Machine-learning estimates for materials that may not exist (not calculations).

| Crystal | Space group | Theory | Result |
|---|---|---|---|
| AlMo2Sc3 | P4/mmm | ML-DFT-r2SCAN | Young's modulus 115 GPa |
| Mn2ZnF6 | C2/c | ML-r²SCAN+U+rVV10 | distance to the next valence band of its spin 0.03 eV |
| CeYNa2Se4 | P2/m | ML-r²SCAN+rVV10 shifted to the HSE06 gap | refractive index at long wavelengths 2.2 |
| ZrSc4Rh5 | P4/mmm | ML-DFT-r2SCAN | Debye temperature 316 K |